Surrogate-model predictions

At the ML-estimated r2SCAN+rVV10 level, P213 CoSi(100) on I-42d CdSiAs2(101) (remark: this method failed a lab check: work of separation) shows an ideal work of separation (W_sep) of 1.21 J m⁻².

According to ML-estimated r2SCAN+rVV10, ScPt(110) (Pm-3m) on a CdGeAs2(110) (I-42d) substrate (remark: this method failed a lab check: work of separation) has an ideal work of separation (W_sep) of 1.91 J m⁻².

At the ML-estimated r2SCAN+rVV10 level, BaPd(010) (Cmcm) on a Na(100) (Im-3m) substrate shows an ideal work of separation (W_sep) of 0.45 J m⁻².

According to ML-estimated r2SCAN+rVV10, Sn(110) (I41/amd) on a Ni3Ge(111) (Pm-3m) substrate has an ideal work of separation (W_sep) of 2.52 J m⁻².

According to ML-estimated r2SCAN+rVV10, Sr3As4(110) (Fdd2) on an AgIn5Se8(001) (P-42m) substrate has an ideal work of separation (W_sep) of 0.73 J m⁻².

At the ML-estimated r2SCAN+rVV10 level, Fe3Al(110) (Fm-3m) on an AuSn(10-11) (P63/mmc) substrate shows an ideal work of separation (W_sep) of 2.6 J m⁻².

At the ML-estimated r2SCAN+rVV10 level, P31c Si3N4(10-10) on Fm-3m Mg2Si(110) shows an ideal work of separation (W_sep) of 1.99 J m⁻².

According to ML-estimated r2SCAN+rVV10, Cd(0001) on LaPO4(010) (monazite structure) (remark: this method failed a lab check: a work of adhesion's change between two substrates) has a separation work of 0.35 J m⁻².

At the ML-estimated r2SCAN+rVV10 level, R-3m CaCN2(01-12) on P21/m HfSe3(10-1) shows an ideal work of separation (W_sep) of 0.7 J m⁻².

At the ML-estimated r2SCAN+rVV10 level, FePt(001) (P4/mmm) on a LaAlO3(01-12) (R-3c) substrate (remark: this method failed a lab check: work of separation) shows an ideal work of separation (W_sep) of 1.58 J m⁻².

According to ML-estimated r2SCAN+rVV10, ZrMo2(100) (Fd-3m) on an As2Te3(001) (C2/m) substrate (remark: this method failed a lab check: work of separation) has an ideal work of separation (W_sep) of 3.59 J m⁻².

At the ML-estimated r2SCAN+rVV10 level, HfO2(010) (Pbca) on a CaMoO4(001) (I41/a) substrate shows an ideal work of separation (W_sep) of 1.97 J m⁻².

At the ML-estimated r2SCAN+rVV10 level, CuSe2(010) (Pnnm) on a TlAlF4(001) (P4/mmm) substrate (remark: this method failed a lab check: work of separation) shows an ideal work of separation (W_sep) of 0.27 J m⁻².

According to ML-estimated r2SCAN+rVV10, Rh(100) (Fm-3m) on a HfS2(0001) (P-3m1) substrate (remark: this method failed a lab check: work of separation) has an ideal work of separation (W_sep) of 1.64 J m⁻².

According to ML-estimated r2SCAN+rVV10, W2B(001) (I4/mcm) on a Pt2Si(100) (I4/mmm) substrate has an ideal work of separation (W_sep) of 4.74 J m⁻².

At the ML-estimated r2SCAN+rVV10 level, Rh(111) on Ta2C(01−11) (anti-CdI2 structure) (remark: this method has passed no lab check, and failed one on pairs that react) shows a separation work of 5 J m⁻².